Estimates, from a fitted model

# ML-estimated band gap energy [eV]
Ag₂₀P₃Se₁₅Br₅: 1.52
LiIn(BrO₃)₄: 4.89
WS₇IF₆: 2.05
Ni₁.₉₈Mg₀.₀₂GeO₄: 3.71
Cu₀.₆Co₀.₄O: 1.41
PbFe₂O₆: 1.05
Cu0.95Ag0.05InTe2: 0.97
AgAsSe3: 1.35
Sb2Pb3Se2Br8: 2.10
monoclinic KAl₄InSe₈ [C2, No. 5]: 2.85
Sr₃Si₀.₀₁Ge₀.₉₉Sb₂Se₈: 1.09
Ca4As2(Si2O7)3: 6.10
orthorhombic CsPbBr₀.₃₁Cl₂.₆₉ [Pnma, No. 62]: 2.84
NaCd₃.₂Mg₀.₈As₃: 0.63
KHfNaTe₃: 1.30
CsBa₄Nb₃O₁₂: 4.30
Te2Pb [C2/c]: 0.24
Dy3Gd2B3O12: 6.11
YTbO3: 5.41
SO: 3.51
monoclinic GaTe₀.₉Se₀.₁ [C2/m, No. 12]: 1.61
Cs₀.₂₇K₀.₇₃I: 5.74
CdBrCl: 5.03
Rb₀.₉₅Li₀.₀₅F: 10.02